According to ML-r2SCAN+rVV10 with HSE06 band edges, hexagonal LaBr₃ (10-10)/cubic Na₂S (110), coincidence cell 2 has a ΔE_v (LaBr₃ relative to Na₂S) of -1.5 eV.
At the ML-r2SCAN+rVV10 with HSE06 band edges level, zircon-type HfSiO₄ (101)/hexagonal K₃P (0001) shows a ΔE_v (HfSiO₄ relative to K₃P) of -3.4 eV.
At the ML-r2SCAN+rVV10 with HSE06 band edges level, tetragonal Ba₂SnO₄ (001)/half-Heusler NbFeSb (110) shows a ΔE_v (Ba₂SnO₄ relative to NbFeSb) of -3.1 eV.
According to ML-r2SCAN+rVV10 with HSE06 band edges, monoclinic AlWO₄ (20-1)/cubic MgAl₂O₄ (100) has a ΔE_v (AlWO₄ relative to MgAl₂O₄) of 1.9 eV.